1. (1 1 1)-oriented GdSr2F4 surface (space group C2/c, monoclinic): ML-RPBE hydrogen adsorption energy calculated with the RPBE functional -0.5 eV
2. Al (space group Fm-3m), dilute Mo solute: ML-r2SCAN solution energy relative to the elemental solute -0.9 eV
3. SrAuO2 (space group C2/m, monoclinic): ML-r2SCAN K0 90 GPa
4. CaSn(PO4)2 (space group C2/m, monoclinic): ML-r2SCAN shear modulus G 52 GPa
5. Ba12Sr6Si2Au9N4 (space group P4/mmm): ML-r2SCAN formation energy -0.7 eV per atom
6. KNa7Al8Pt8O32 (space group P1, triclinic): ML-r2SCAN K0 89 GPa
7. dinickel silicide contact on zinc oxide (10-10): ML-r2SCAN γ_int 1.2 J/m2
8. lanthanum hafnium oxide glass (Hf/(La+Hf) = 0.13): ML-r2SCAN with HSE06's shift (remark: a learned potential made the glass; this method failed a lab check) estimated band gap energy by the Tauc method 5.0 eV